Estimated by a model fitted to DFT

With ML-predicted r2SCAN+rVV10, we obtain for Pm-3m RuAl(110) deposited on P3m1 CuScS2(11-20) (remark: this method failed a lab check: work of separation) an interface separation energy of 2.08 J m⁻². Calculations on F-43m LiAlSi(110) on F-43m CdSe(110) with ML-predicted r2SCAN+rVV10 yield an interface separation energy of 1.41 J m⁻². Calculations on Fm-3m DyH2(110) deposited on Pm-3m LaZn(100) with ML-predicted r2SCAN+rVV10 yield an interface separation energy of 1.55 J m⁻². Calculations on P6/mmm BaAg5(11-21) on Pm-3m TbHg(100) with ML-predicted r2SCAN+rVV10 yield an interface separation energy of 2.24 J m⁻². With ML-predicted r2SCAN+rVV10, we obtain for Pmmn Cu3Sn(001) deposited on Fm-3m NaH(100) (remark: this method failed a lab check: work of separation) an interface separation energy of 0.48 J m⁻². With ML-predicted r2SCAN+rVV10, we obtain for Pm-3m SrHg(111) on P6/mmm NbB2(0001) an interface separation energy of 2.64 J m⁻². With ML-predicted r2SCAN+rVV10, we obtain for F-43m ScNiBi(110) deposited on Immm Na2PtO2(001) an interface separation energy of 1.03 J m⁻². With ML-predicted r2SCAN+rVV10, we obtain for P-31m Ta2N(10-10) deposited on R-3m TlBiS2(01-12) (remark: this method failed a lab check: work of separation) an interface separation energy of 2.15 J m⁻². With ML-predicted r2SCAN+rVV10, we obtain for P63/mmc Ti2GaC(10-10) deposited on I41/amd ScVO4(100) (remark: this method failed a lab check: work of separation) an interface separation energy of 1.19 J m⁻². Calculations on Pmn21 AgCd2GaS4(100) deposited on F-43m BAs(100) with ML-predicted r2SCAN+rVV10 yield an interface separation energy of 1.23 J m⁻². Calculations on Pmn21 TaIrTe4(001) on P-6m2 WC(10-11) with ML-predicted r2SCAN+rVV10 yield an interface separation energy of 1.35 J m⁻². With ML-predicted r2SCAN+rVV10, we obtain for I4/mcm Ir3Si(001) deposited on Fm-3m MgS(100) (remark: this method failed a lab check: work of separation) an interface separation energy of 1.6 J m⁻². Calculations on Cmcm ZrSi2(010) deposited on I41/amd YSi2(001) with ML-predicted r2SCAN+rVV10 yield an interface separation energy of 3.03 J m⁻². With ML-predicted r2SCAN+rVV10, we obtain for Pmc21 AlInN2(010) [wurtzite (10-10)] deposited on R-3c IrF3(01-12) an interface separation energy of 1.7 J m⁻². With ML-predicted r2SCAN+rVV10, we obtain for P-31c Ti3O(0001) deposited on R-3m CdCl2(0001) (remark: this method failed a lab check: work of separation) an interface separation energy of 2.15 J m⁻². Calculations on Fm-3m Co2MnSi(211) deposited on P4/nmm BiOCl(001) with ML-predicted r2SCAN+rVV10 (remark: this method failed a lab check: work of separation) yield an interface separation energy of 0.58 J m⁻².